Estimated by a model fitted to DFT

ferroelectric orthorhombic HfO2, Al_Hf-Sr_Hf pair by ML-estimated HSE06 (remark: shallow levels aren't counted) => energy of the -1/-3 transition above the valence band top 1.87 eV